Compound	Method	Interfacial energy σ [J m⁻²]
LaRh2 on AlSb(001)	ML-r²SCAN	-0.2
diamond (001) covered by Hf$_{5}$Si$_{3}$	ML-r²SCAN	3.6
AlGaSb$_{2}$ (001) covered by YC$_{2}$	ML-r²SCAN	-0.1
GaN (0001) covered by Ta$_{2}$AlC	ML-r²SCAN	-0.9
Zr3Ir on InP(001)	ML-r²SCAN	-0.9
HfB2 on AlGaN2(000-1)	ML-r²SCAN	0.1
V2C on AlGaN2(10-10)	ML-r²SCAN	1.8
BAs (001) covered by CoSn$_{2}$	ML-r²SCAN	0.7
ScZn12 on Si(001), with segregated Pt	ML-r²SCAN	0.5
4H-SiC (0001) covered by ScNi	ML-r²SCAN	1.1
CdZnTe$_{2}$ (001) covered by PtSn$_{4}$	ML-r²SCAN	0.5
Ge (111) covered by GdSi	ML-r²SCAN	-0.1